Surrogate-model predictions

estimated r2SCAN+rVV10 run on Fm-3m InTe (111)/R-3m NaYS2 (0001) interface (remark: this method failed a lab check: work of separation) finished: ideal work of separation (W_sep) = 0.37 J/m^2
estimated r2SCAN+rVV10 run on Fm-3m NaBr (100)/R-3m RbTmS2 (0001) interface finished: ideal work of separation (W_sep) = 0.18 J/m^2